Machine-learning estimates, not calculations

Q: What does estimated hybrid DFT (HSE06) give for a B atom occupying a Hf lattice site complexed with a B atom occupying a Hf lattice site in monoclinic HfO2 [P2_1/c, #14]?
A: The binding energy (energy cost of separating the pair) for neutral pair from neutral constituents is 1.57 eV.